According to ML-r2SCAN, crystalline W3TiN4 on amorphous ZrO2 with 2 O/nm² between them (remark: a learned potential made the glass) has a work of adhesion W_ad for rigid separation of 3.72 J m-2.
At the ML-r2SCAN level, the ZrNi2Si2–Si(111) interface shows an interfacial energy of 1.04 J m-2.